These calculated values have been blurred a little, so none is exact

When an empty O lattice site and one Hf atom in place of a host Al atom side by side in alpha-Al2O3 is calculated with approximate HSE06, the ε(0/-1) − E_V is 6.96 eV. When the nearest-neighbour configuration of substitutional Al on the C site and the O-on-C substitution in diamond is calculated with approximate HSE06, the transition level above valence band (0/-1) is 2.88 eV. When the As_Si-N_C pair in 4H-SiC is calculated with approximate HSE06, the position of the +2/+1 level above the VBM is 1.99 eV. When a nearest-neighbor pair of a missing O atom and N at an O site in HfZrO4 (Pc) (an ordered alloy) is calculated with approximate HSE06 (remark: a level of N_O–v_O may be missing), the ε(+3/+1) − E_V is 2.1 eV. When C on the O sublattice in the first coordination shell of B substituting for Si in quartz (SiO2) (P3221) is calculated with approximate HSE06, the 0/-1 thermodynamic level (from VBM) is 5.37 eV. We ran approximate HSE06 on the C_B-V_B complex in bulk hexagonal BN and found that its 0/-1 ionization level above the VBM is 2.56 eV. When Cl on Se's site next to interstitial H in 2H-WSe2 (P63/mmc) is calculated with approximate HSE06, the energy of the +2/+1 transition above the valence band top is 0.28 eV. We ran approximate HSE06 on a nearest-neighbor pair of S in place of one P atom and an O_P substitution in 3C-GaP (remark: the host may rearrange around O_P–S_P(0)) and found that its +2/0 level relative to the VBM is 0.89 eV. We ran approximate HSE06 on a complex of La replacing a Hf atom and Sn at a Hf site in monoclinic HfO2 and found that its transition level above valence band (-1/-3) is 4.8 eV. When substitutional scandium on the cerium sublattice in fluorite CeO2 is calculated with approximate HSE06 (remark: the host may rearrange around Sc_Ce(+1)), the +1/-1 level, VBM-referenced is 0.68 eV. When C at a site normally held by S as a nearest neighbour of Nb occupying one W site in 2H-WS2 (P63/mmc) is calculated with approximate HSE06, the energy of the -1/-2 transition above the valence band top is 1.53 eV. When a single Al atom replacing Si and Ge substituting for Si on neighbouring sites in β-Si3N4 (P63/m) is calculated with approximate HSE06, the 0/-1 level relative to the VBM is 0.59 eV. When a nearest-neighbor pair of La replacing a Zr atom and a Ga atom occupying a Zr site in monoclinic ZrO2 (P21/c) is calculated with approximate HSE06 (remark: the host may rearrange around Ga_Zr–La_Zr(+1); a lower state of Ga_Zr–La_Zr(+1) may be missing; the host may rearrange around Ga_Zr–La_Zr(0)), the ε(+1/0) above the valence band maximum is 0.86 eV. When the first-neighbour pair formed by Si occupying one In site and the Se_P substitutional defect in zinc-blende InP (F-43m) is calculated with approximate HSE06 (remark: at or just beyond a band edge in HSE06), the ε(+2/0) referenced to the valence band edge is 0.93 eV. When the nearest-neighbour pair of the C-on-N substitution and one Ga atom in place of a host Al atom in wurtzite AlN (P63mc) is calculated with approximate HSE06 (remark: C_N–Ga_Al(+5) may not be converged), the +5/+1 ionization level above the VBM is 0.33 eV. When a nearest-neighbor pair of interstitial H and Ti in place of one Mg atom in MgO (Fm-3m) is calculated with approximate HSE06, the transition level for +2/+1 relative to the VBM is 3.85 eV. When Mg substituting for In next to Si substituting for In in c-In2O3 is calculated with approximate HSE06, the +1/0 ionization level above the VBM is 1.14 eV. We ran approximate HSE06 on the Mg-on-Zn substitution next to Na at a site normally held by Zn in wurtzite ZnO (P63mc) (remark: a level of Mg_Zn–Na_Zn(0) may be missing) and found that its transition level above valence band (0/-1) is 0.11 eV. We ran approximate HSE06 on the nearest-neighbour pair of Al on the Si sublattice and Al at a site normally held by Si in sinoite (Si2N2O) and found that its transition level above valence band (-1/-2) is 2.35 eV. When substitutional Pd on the Si sublattice in Si-I is calculated with approximate HSE06, the energy of the +1/0 transition above the valence band top is 0.76 eV. When the As_Ga substitutional defect and substitutional B on the Ga site on neighbouring sites in zinc-blende GaAs (F-43m) is calculated with approximate HSE06, the energy of the +2/+1 transition above the valence band top is 0.74 eV. We ran approximate HSE06 on the La vacancy in rhombohedral LaAlO3 and found that its ε(-2/-3) referenced to the valence band edge is 0.98 eV. When aluminum on the germanium site next to a gallium atom occupying a germanium site in rutile GeO2 (P42/mnm) is calculated with approximate HSE06 (remark: the host may rearrange around Al_Ge–Ga_Ge(+1)), the +1/0 charge-state transition energy above the VBM is 0.19 eV. When a complex of the V_Ge defect and a single H interstitial at nearest-neighbour separation in germanium is calculated with approximate HSE06, the transition level above valence band (-1/-2) is 0.31 eV. We ran approximate HSE06 on F substituting for O next to substitutional Hf on the La sublattice in A-La2O3 and found that its thermodynamic charge transition level (-1/-2) from the valence band is 5.07 eV. We ran approximate HSE06 on a missing tellurium atom beside a Na_Cd substitution in zinc-blende CdTe and found that its energy of the +1/-1 transition above the valence band top is 1.27 eV. When the N-on-O substitution with the In_Ga substitutional defect as its nearest neighbour in β-Ga2O3 is calculated with approximate HSE06 (remark: In_Ga–N_O(+5) can rearrange into a lower defect; the host may rearrange around In_Ga–N_O(+5); In_Ga–N_O(+5) may not be converged; In_Ga–N_O(+4) can rearrange into a lower defect; In_Ga–N_O(+4) has rearranged away from the named sites; In_Ga–N_O(+4) may not be converged; the host may rearrange around In_Ga–N_O(+4)), the +5/+4 thermodynamic level (from VBM) is 0.29 eV.